Q: What does ML-r²SCAN give for a neutral S vacancy (V_S) in Mg2Mn8Nb16NiS25 [Im-3m] (S-rich regime)?
A: The defect formation energy is 3.3 eV.